Surrogate-model predictions for real and hypothetical materials.

ML-r²SCAN+rVV10 with HSE06 band edges gives the cubic lead sulfide (111)/tetragonal thallium monoselenide (110) heterojunction a valence-band edge of PbS above that of TlSe of 0.23 eV.
ML-r²SCAN+rVV10 with HSE06 band edges gives the tetragonal Ba4As2O (001)/tetragonal Hg2GeSe4 (001) heterojunction a valence-band edge of Ba4As2O above that of Hg2GeSe4 of 0.99 eV.
ML-r²SCAN+rVV10 with HSE06 band edges predicts that the monoclinic lanthanum disilicate (011)/cubic beryllium telluride (110) heterojunction has a valence-band edge of La2Si2O7 above that of BeTe of -2.04 eV.
ML-r²SCAN+rVV10 with HSE06 band edges predicts that the orthorhombic platinum tetrafluoride (010)/orthorhombic Ag3PSe4 (010) heterojunction has a valence-band edge of PtF4 above that of Ag3PSe4 of -1.85 eV.
ML-r²SCAN+rVV10 with HSE06 band edges predicts that the cubic rubidium fluoride (100)/cubic zinc rhodium oxide (100) heterojunction has a valence-band edge of RbF above that of ZnRh2O4 of -2.61 eV.
ML-r²SCAN+rVV10 with HSE06 band edges gives the tetragonal Na4OI2 (001)/cubic hafnium oxide (110) heterojunction, fit 3 a valence-band edge of Na4OI2 above that of HfO2 of 1.19 eV.
ML-r²SCAN+rVV10 with HSE06 band edges predicts that the orthorhombic lanthanum yttrium oxide (100)/cubic titanium cobalt antimonide (110) heterojunction has a valence-band edge of LaYO3 above that of TiCoSb of -3.07 eV.
ML-r²SCAN+rVV10 with HSE06 band edges gives Fm-3m LiF(100) on F-43m ZnSe(111)A, fit 2 a valence-band edge of LiF above that of ZnSe of -5.15 eV.
ML-r²SCAN+rVV10 with HSE06 band edges gives I-42d AgAlSe2(101) on Pnma Sr3GeO(010) a valence-band edge of AgAlSe2 above that of Sr3GeO of -2.06 eV.
ML-r²SCAN+rVV10 with HSE06 band edges predicts that the tetragonal gold(I) bromide (001)/rhombohedral RbTmO2 (10-14) heterojunction, fit 2 (remark: 4f levels left out) has a valence-band edge of AuBr above that of RbTmO2 of -0.45 eV.
ML-r²SCAN+rVV10 with HSE06 band edges gives the monoclinic AlGa3N4 (010) [wurtzite (11-20)]/trigonal silica (10-11) heterojunction, fit 4 a valence-band edge of AlGa3N4 above that of SiO2 of 2.27 eV.
ML-r²SCAN+rVV10 with HSE06 band edges predicts that the orthorhombic InGaN2 (100) [wurtzite (11-20)]/cubic potassium iodide (110) heterojunction has a valence-band edge of InGaN2 above that of KI of 1.08 eV.
ML-r²SCAN+rVV10 with HSE06 band edges gives the tetragonal CdZnTe2 (100) [zincblende (110)]/hexagonal zinc oxide (10-10) heterojunction a valence-band edge of CdZnTe2 above that of ZnO of 1.79 eV.
ML-r²SCAN+rVV10 with HSE06 band edges gives the orthorhombic Cu2HgSiS4 (010)/tetragonal SrTiN2 (001) heterojunction a valence-band edge of Cu2HgSiS4 above that of SrTiN2 of -1.15 eV.
ML-r²SCAN+rVV10 with HSE06 band edges gives the orthorhombic iron disilicide (110)/rhombohedral barium hexafluoronickelate(IV) (10-10) heterojunction a valence-band edge of FeSi2 above that of BaNiF6 of 3.13 eV.
ML-r²SCAN+rVV10 with HSE06 band edges predicts that F-43m BP(110) on R-3 CaPtF6(01-12) has a valence-band edge of BP above that of CaPtF6 of 2.79 eV.